ML estimates for possibly hypothetical materials:

Cd2ZnSe3 in Imm2 by ML-r2SCAN+rVV10 and r2SCAN → C66 11.0 GPa
Na2CrAg2RhF12 in Cm by ML-r2SCAN+U → C66 14.0 GPa
Mg6CuAg2Pt12 in P1 by ML-r2SCAN → C66 80.0 GPa
Pd8Ga2P in P4/mmm by ML-r2SCAN → C66 88.5 GPa
VCo3Al2 in P4/mmm by ML-r2SCAN → C66 147.6 GPa
Mg2NbPt9 in P4/mmm by ML-r2SCAN → C66 120.5 GPa
Cs3Sm(PO4)2 in P21/m by ML-r2SCAN → C66 19.1 GPa
sodium borofluoride in Pnma by ML-r2SCAN → C66 14.6 GPa